Machine-learning estimates, not calculations

| Formula | Case | Method | Remark | Result |
|---|---|---|---|---|
| 2H-WSe2 | 1NN complex of substitutional Cu on the W site with Re on the W sublattice | ML-HSE06 | - | energy lowering upon pairing, Cu_W(-1) + Re_W(+1) → Cu_W–Re_W(0) 0.61 eV |
| ZnO | O-site N with an adjacent O vacancy [-1], wurtzite | ML-predicted r2SCAN | - | hopping barrier for long-range diffusion 2.64 eV |
| monoclinic Ga2O3 | Mo_Ga-V_Ga complex | estimated HSE06 | shallow levels aren't counted | transition level below conduction band (+1/0) 2.96 eV |
| polar orthorhombic HfO2 | beryllium atom at an interstitial site beside a fluorine atom occupying an oxygen site | ML-predicted HSE06 | shallow levels aren't counted | ε(+3/+1) referenced to the valence band edge 4.1 eV |